Estimated by a model fitted to DFT

Task: estimate the ML-estimated r2SCAN+rVV10 result for a film of Cu₃Au (111) on layered boron nitride-structured BN (0001) (remark: this method failed its lab check).
Answer: W_sep 0.47 J/m²

Q: What does ML-estimated r2SCAN+rVV10 give for I41/a ZrGeO4(112) on I41/amd TbVO4(100)?
A: The W_sep is 1.71 J/m².

Task: estimate the ML-estimated r2SCAN+rVV10 result for Fm-3m PtSn2(111) on P-3m1 MgO2H2(0001) (remark: this method failed a lab check: work of separation).
Answer: W_sep 0.25 J/m²

Q: What does ML-estimated r2SCAN+rVV10 give for cubic HfB₁₂ (110) on top of tetragonal FeNi (001)?
A: The W_sep is 5.78 J/m².

Task: estimate the ML-estimated r2SCAN+rVV10 result for hexagonal InGaO₃ (0001) on top of tetragonal CdSnP₂ (101).
Answer: W_sep 1.03 J/m²

Task: estimate the ML-estimated r2SCAN+rVV10 result for bct In (001) on top of hexagonal VB₂ (101̄2).
Answer: W_sep 2.47 J/m²

Task: estimate the ML-estimated r2SCAN+rVV10 result for tetragonal Nb₅Si₃ (100) on top of ferroelectric orthorhombic HfO₂ (100) (remark: this method failed a lab check: work of separation).
Answer: W_sep 2.08 J/m²

Q: What does ML-estimated r2SCAN+rVV10 give for NaCl-type PaN (111) on top of orthorhombic LaLuO₃ (001) (remark: this method failed a lab check: work of separation)?
A: The W_sep is 2.16 J/m².

Q: What does ML-estimated r2SCAN+rVV10 give for trigonal SiTe₂ (0001) on top of orthorhombic PdSi (111)?
A: The W_sep is 1.19 J/m².

Task: estimate the ML-estimated r2SCAN+rVV10 result for rock-salt NbN (100) on top of cubic PtSn₂ (110).
Answer: W_sep 1.4 J/m²

Q: What does ML-estimated r2SCAN+rVV10 give for trigonal CaMg₂Bi₂ (0001) on top of trigonal CaZn₂As₂ (0001)?
A: The W_sep is 0.92 J/m².

Q: What does ML-estimated r2SCAN+rVV10 give for NaCl-type PaAs (100) on top of trigonal Ni₂In₃ (011̄1)?
A: The W_sep is 1.59 J/m².

Q: What does ML-estimated r2SCAN+rVV10 give for cubic ScB₁₂ (111) on top of cubic Laves phase NdMg₂ (111)?
A: The W_sep is 3.86 J/m².

Q: What does ML-estimated r2SCAN+rVV10 give for face-centered cubic Al (100) on top of tetragonal AuI (001) (remark: this method failed a lab check: work of separation)?
A: The W_sep is 0.3 J/m².

Q: What does ML-estimated r2SCAN+rVV10 give for Fd-3m NdMg2(111) on Pm-3m YbIn(111)?
A: The W_sep is 2 J/m².

Task: estimate the ML-estimated r2SCAN+rVV10 result for orthorhombic YCuS₂ (001) on top of rhombohedral NaInSe₂ (101̄1).
Answer: W_sep 0.48 J/m²